ML-DFT-r2SCAN predicts that glassy Te0.72Nb0.28O2.14 (remark: a learned potential made the glass) has a static dielectric constant of 26.2.